As$_3$PSn$_2$Zn$_2$ [C2, no. 5], calculated at 300 K by ML-r2SCAN+rVV10 → κ$_L$ at 100 nm grain size 6.3 W/m·K
Cd$_2$O$_2$SSr$_2$Te [P3m1, no. 156] by ML-r2SCAN+rVV10 → electron density-of-states effective mass 0.28 m_e
Ba$_2$Cu$_2$SSe$_3$ [P$\bar{6}$2m, no. 189] by ML-r2SCAN+rVV10 → cohesion energy 4.27 eV/atom
BaCdSe [Pnma, no. 62] by ML-r2SCAN shifted to the HSE06 gap+SOC → Δn(589 nm) 0.39